{"compound": "GaAs–InxGa1−xSb (x = 0.3125) heterointerface, (001) orientation, at the in-plane lattice constant of In0.7Al0.3As", "method": "ML-HSE06+SOC", "remark": "this method failed a lab check", "hole barrier from GaAs into In0.3125Ga0.6875Sb [eV]": -0.64}
{"compound": "Ge1−xSnx (x = 0.09375)–AlxGa1−xAs (x = 0.5) heterointerface, (110) orientation, at the in-plane lattice constant of Ge", "method": "ML-HSE06+SOC", "remark": "this method failed a lab check", "hole barrier from Ge0.90625Sn0.09375 into Al0.5Ga0.5As [eV]": 1.13}
{"compound": "AlAs0.125Sb0.875/In0.8125Al0.1875As0.9375Sb0.0625 on InAs(110)", "method": "ML-HSE06+SOC", "remark": "this method failed a lab check", "hole barrier from AlAs0.125Sb0.875 into In0.8125Al0.1875As0.9375Sb0.0625 [eV]": 0.17}
{"compound": "In0.375Ga0.625As0.375P0.625–In0.75Al0.125Ga0.125P heterointerface, (110) orientation, at the in-plane lattice constant of GaAs", "method": "ML-HSE06+SOC", "remark": "this method failed a lab check", "hole barrier from In0.375Ga0.625As0.375P0.625 into In0.75Al0.125Ga0.125P [eV]": 0.18}
{"compound": "InxGa1−xAs (x = 0.9375)–In0.25Al0.6875Ga0.0625As heterointerface, (001) orientation, at the in-plane lattice constant of InP", "method": "ML-HSE06+SOC", "remark": "this method failed a lab check", "hole barrier from In0.9375Ga0.0625As into In0.25Al0.6875Ga0.0625As [eV]": 0.40}
{"compound": "Ge–InxAl1−xP (x = 0.3125) heterointerface, (001) orientation, at the in-plane lattice constant of GaP", "method": "ML-HSE06+SOC", "remark": "this method failed a lab check", "hole barrier from Ge into In0.3125Al0.6875P [eV]": 1.54}
{"compound": "AlAs1−xSbx (x = 0.6875)–InAs1−xSbx (x = 0.1875) heterointerface, (001) orientation, at the in-plane lattice constant of GaAs0.375Sb0.625", "method": "ML-HSE06+SOC", "remark": "this method failed a lab check", "hole barrier from AlAs0.3125Sb0.6875 into InAs0.8125Sb0.1875 [eV]": -0.22}
{"compound": "GaSb–InxGa1−xAs (x = 0.5625) heterointerface, (110) orientation, at the in-plane lattice constant of InP", "method": "ML-HSE06+SOC", "remark": "this method failed a lab check", "hole barrier from GaSb into In0.5625Ga0.4375As [eV]": 0.87}
{"compound": "InAs–In0.1875Al0.8125As0.1875Sb0.8125 heterointerface, (001) orientation, at the in-plane lattice constant of AlP", "method": "ML-HSE06+SOC", "remark": "this method failed a lab check", "hole barrier from InAs into In0.1875Al0.8125As0.1875Sb0.8125 [eV]": -0.37}
{"compound": "InxGa1−xAs (x = 0.3125)–InxAl1−xAs (x = 0.9375) heterointerface, (001) orientation, at the in-plane lattice constant of GaAs", "method": "ML-HSE06+SOC", "remark": "this method failed a lab check", "hole barrier from In0.3125Ga0.6875As into In0.9375Al0.0625As [eV]": -0.16}
{"compound": "InxGa1−xP (x = 0.1875)–MgS heterointerface, (001) orientation, at the in-plane lattice constant of GaAs", "method": "ML-HSE06+SOC", "remark": "this method failed a lab check", "hole barrier from In0.1875Ga0.8125P into MgS [eV]": 2.17}
{"compound": "Al0.9375Ga0.0625As/AlAs0.125P0.875 on GaAs(110)", "method": "ML-HSE06+SOC", "remark": "this method failed a lab check", "hole barrier from Al0.9375Ga0.0625As into AlAs0.125P0.875 [eV]": 0.34}
{"compound": "In0.5625Ga0.4375As0.25Sb0.75–In0.5Al0.0625Ga0.4375Sb heterointerface, (110) orientation, at the in-plane lattice constant of GaSb", "method": "ML-HSE06+SOC", "remark": "this method failed a lab check", "hole barrier from In0.5625Ga0.4375As0.25Sb0.75 into In0.5Al0.0625Ga0.4375Sb [eV]": -0.16}
{"compound": "InxAl1−xP (x = 0.5)–In0.125Ga0.875As0.25P0.75 heterointerface, (001) orientation, at the in-plane lattice constant of CdTe", "method": "ML-HSE06+SOC", "remark": "this method failed a lab check", "hole barrier from In0.5Al0.5P into In0.125Ga0.875As0.25P0.75 [eV]": -0.43}
{"compound": "Al0.6875Ga0.3125As0.5P0.5–InxAl1−xSb (x = 0.125) heterointerface, (001) orientation, at the in-plane lattice constant of GaAs", "method": "ML-HSE06+SOC", "remark": "this method failed a lab check", "hole barrier from Al0.6875Ga0.3125As0.5P0.5 into In0.125Al0.875Sb [eV]": -1.35}
{"compound": "In0.125Al0.6875Ga0.1875P–GaAs1−xSbx (x = 0.0625) heterointerface, (001) orientation, at the in-plane lattice constant of GaAs", "method": "ML-HSE06+SOC", "remark": "this method failed a lab check", "hole barrier from In0.125Al0.6875Ga0.1875P into GaAs0.9375Sb0.0625 [eV]": -0.88}